Estimated by a model fitted to DFT

formula	functional	remark	work of separation [J/m²]
KTaO3(110)–Pt(001) interface	ML-estimated r²SCAN+rVV10	this method failed a lab check: a work of adhesion's change between two substrates	1.1
Ce(111) on Re-ended ReB2(0001) (rhenium diboride structure)	ML-estimated r²SCAN+rVV10	this method has passed no lab check, and failed one on pairs that react	3.9
TaGe2(10-11) on top of HfH2(112)	ML-estimated r²SCAN+rVV10	-	2.6
Tl(0001) on Zr-ended SrZrO3(010) (orthorhombic perovskite structure)	ML-estimated r²SCAN+rVV10	this method failed a lab check: a work of adhesion's change between two substrates	0.6